| crystal | theory | remark | electron barrier from the first layer into the second [eV] |
|---|---|---|---|
| interface of strontium titanate with sodium niobate on Ba0.5Sr0.5Zr0.25Hf0.75O3(001) | an ML model of a dielectric-dependent hybrid with spin–orbit coupling | this method failed a lab check | -0.39 |
| NaTa0.5Sb0.5O3/YSc0.5In0.5O3 on LaGaO3(001) | an ML model of a dielectric-dependent hybrid with spin–orbit coupling | this method failed a lab check | 1.78 |
| interface of β-In0.5Al0.5GaO3 with β-Al1.25In0.5Ga0.25O3 on β-Ga2O3(−201) | an ML model of a dielectric-dependent hybrid with spin–orbit coupling | this method failed a lab check | 0.53 |
| interface of β-Ga1.25Al0.75O3 with β-In0.25Al0.75GaO3 on β-Al1.25In0.5Ga0.25O3(001) | an ML model of a dielectric-dependent hybrid with spin–orbit coupling | this method failed a lab check | -0.18 |
| interface of SrTi0.75Sn0.25O3 with potassium tantalate on PbSnO3(001) | an ML model of a dielectric-dependent hybrid with spin–orbit coupling | this method failed a lab check | -0.05 |
| Sr0.5Ca0.5Hf0.5Sn0.5O3/Ba0.5Ca0.5HfO3 on LaGaO3(001) | an ML model of a dielectric-dependent hybrid with spin–orbit coupling | this method failed a lab check | -0.70 |
| interface of BaTi0.5Sn0.5O3 with sodium antimonate on LaInO3(001) | an ML model of a dielectric-dependent hybrid with spin–orbit coupling | this method failed a lab check | -2.46 |
| interface of sodium niobate with LaY0.5Al0.5O3 on PrScO3(001) | an ML model of a dielectric-dependent hybrid with spin–orbit coupling | this method failed a lab check | 3.36 |
| interface of β-Al0.25In0.25Ga1.5O3 with β-AlGaO3 on β-Al0.75In0.5Ga0.75O3(−201) | an ML model of a dielectric-dependent hybrid with spin–orbit coupling | this method failed a lab check | 0.62 |
| interface of lanthanum gallate with lead hafnate on BaSnO3(001) | an ML model of a dielectric-dependent hybrid with spin–orbit coupling | this method failed a lab check | -0.87 |
| interface of lanthanum indate with BaSn0.5Zr0.5O3 on Ba0.5Sr0.5HfO3(001) | an ML model of a dielectric-dependent hybrid with spin–orbit coupling | this method failed a lab check | 1.26 |
| BiScO3/Ag0.5Na0.5NbO3 on K0.5Ag0.5SbO3(001) | an ML model of a dielectric-dependent hybrid with spin–orbit coupling | this method failed a lab check | -1.25 |